Estimates, from a fitted model

ML-estimated Debye temperature [K]:
Er<sub>2</sub>Se<sub>5</sub>O<sub>13</sub> is 269
CeZrSi3 is 398
RbAlCl<sub>4</sub> is 166
AlSiAg<sub>2</sub> is 257
LaCu<sub>0.4</sub>Te<sub>1.92</sub>Fe<sub>0.08</sub> is 200
Fe<sub>0.1</sub>Co<sub>1.15</sub>Ge is 413
LaBiAsO is 209
Co(MoSe<sub>2</sub>)<sub>2</sub> (#12) is 264
Cmmm La11Pd4Ge9 is 249
K<sub>0.3</sub>Te<sub>0.1</sub>TiS<sub>1.9</sub> is 282
I4/m ScNi4 is 413
PtSb1.8Pb0.2 is 246
Ti<sub>0.64</sub>Sc<sub>1.36</sub> is 364
Imm2 La6CaH15 is 354
LaInCu<sub>4</sub> is 276
ScTaSn is 255
LiCoSb is 310
CuRh<sub>2</sub>Se<sub>2.92</sub>Te<sub>1.08</sub> is 191
Sr<sub>4</sub>LiNb<sub>8</sub>Ge<sub>27</sub> is 359
BaB2C is 437
Fe<sub>1.88</sub>Mn<sub>0.12</sub>B is 606
Hf<sub>6</sub>Mn<sub>3</sub>B<sub>3</sub>CN<sub>5</sub> is 486
Mg0.75Ni0.25SbPd1.25 is 226
NdSn2Ru5 is 279